Estimates for ideal, clean interfaces

| Crystal | Theory | Remark | Work of separation per unit area [J m⁻²] |
|---|---|---|---|
| Fd-3m LaRh2(110) on R-3m B6As(10-11) | estimated r²SCAN+rVV10 | this method failed a lab check: work of separation | 3.73 |